ML estimates (not calculations).

| Formula | Space group | System | Method | Remark | Result |
|---|---|---|---|---|---|
| Sr2Ni3MgAs4 | P6_3/mmc, no. 194 | - | ML-DFT (r2SCAN) | - | width of the energy range where the principal components of Re ε differ in sign 0.00 eV |
| LaPd2Pb | Pmma, no. 51 | - | ML-DFT (r2SCAN) | - | isochoric specific heat capacity (298 K) 0.18 J/(g K) |
| ZrGaCu4 | F-43m, no. 216 | - | ML-DFT (r2SCAN) | - | mean interband ε″ (800–2500 nm) 41 |
| Zn3O5 | C2/c, no. 15 | - | ML-r2SCAN+U | - | volume per atom 11 Å^3/atom |
| RbSr2BiO5 | P21/c | - | ML-r2SCAN+rVV10 | - | VB1–VB2 splitting 0.00 eV |
| K4MgCl6 | Im-3m, no. 229 | - | ML-r2SCAN+rVV10 shifted to the HSE06 gap | - | static refractive index n(0) 1.58 |
| Y2ZnGa | P4/mmm, no. 123 | - | ML-DFT (r2SCAN) | - | elastic anisotropy index Aᵁ 0.8 |
| Ca3Yb4Ti3Al12Au2 | P-62m, no. 189 | - | ML-DFT (r2SCAN) | - | ε_2 at 1 eV excluding the intraband (Drude) term 37 |
| CdHgI2Cl2 | P2_1/c, no. 14 | - | ML-r2SCAN+rVV10 | - | Debye temperature Θ_D based on the mean phonon frequency ⟨ω⟩ 197 K |
| Cs4ZnCdSn2 | C2/m | - | ML-DFT (r2SCAN) | - | ΔE_f with SOC -0.3 eV per atom |
| Hf3Mg4In2 | C2/m, no. 12 | - | ML-DFT (r2SCAN) | - | width of the energy range where the principal components of Re ε differ in sign 0.00 eV |
| Hf3VC3N | Pmmn, no. 59 | - | ML-DFT (r2SCAN) | - | J_s 0.00 T |
| La5Zr6Ru4Pt30 | Pmma | - | ML-DFT (r2SCAN) | - | electronic density of states at the Fermi level N(E_F) 0.44 per eV per atom |
| Rb2Ho2Mg2AgPd2 | P-62m, no. 189 | - | ML-DFT (r2SCAN) | - | product of resistivity and electron mean free path along the least favourable axis 46 ×10⁻¹⁶ Ω m² |
| LuScFe | P4/nmm, no. 129 | - | ML-DFT (r2SCAN) | - | ε_2 at 1.5 eV excluding the intraband (Drude) term 24 |
| PaOCl3 | C2/m, no. 12 | - | ML-r2SCAN and r2SCAN+rVV10 | - | ionic permittivity 5 |
| YSc2Ga4 | Immm, no. 71 | - | ML-DFT (r2SCAN) | - | speed of sound (transverse waves) 3.2 km/s |
| Cs2Li4Ag15F21 | Cmcm, no. 63 | - | ML-DFT (r2SCAN) | - | predicted lowest direct bandgap 1.1 eV |
| SrPtAl3 | I4mm, no. 107 | - | ML-DFT (r2SCAN) | - | product of resistivity and electron mean free path along the least favourable axis 16 ×10⁻¹⁶ Ω m² |
| La6SnP2Te3 | C2/m, no. 12 | - | ML-r2SCAN+rVV10 | - | ε_2 at 1.5 eV excluding the intraband (Drude) term 6 |
| CsPbCrBr6 | P312, no. 149 | - | ML-hybrid DFT (HSE06) | - | predicted lowest direct bandgap 2.9 eV |
| BNSeS3 | P1, no. 1 | at 300 K | ML-DFT (r2SCAN) | - | median speed of heat-carrying phonons 2.8 km/s |
| Ba2Al3AgSb4 | P-4m2, no. 115 | - | ML-r2SCAN+rVV10 | - | reflectance at 650 nm 43 % |
| YZnAl | Imm2 | - | ML-DFT (r2SCAN) | - | dip reflectivity R_dip 39 % |
| Nd2Al8In3Cu4Pd24 | P2/m, no. 10 | - | ML-DFT (r2SCAN) | 4f levels left out | predicted band gap in the presence of spin-orbit coupling 0.0 eV |
| Ru2IrO7 | C2/c, no. 15 | - | ML-r2SCAN+rVV10 | - | reflectance at 550 nm 36 % |
| K2CdGeTe3Se | P1, no. 1 | - | ML-hybrid DFT (HSE06) | - | predicted lowest direct bandgap 1.8 eV |
| Mg3Al2Se6 | R3, no. 146 | at 300 K | ML-r2SCAN+rVV10 | - | phonon frequency below which 50% of the heat is carried 34 1/cm |
| Y3Cu2AuTe6 | P31m | - | ML-DFT (r2SCAN) | - | refractive index n 3.3 |
| Y2Co3Zn9 | Cmcm | - | ML-DFT (r2SCAN) | - | mean vibrational frequency 150 1/cm |
| ZnIBr | Pmmn, no. 59 | - | ML-rev-vdW-DF2 | - | magnetization M 0.00 μB per atom |
| La4AgZn2Si | R-3m | - | ML-DFT (r2SCAN) | - | speed of longitudinal sound waves 3.6 km/s |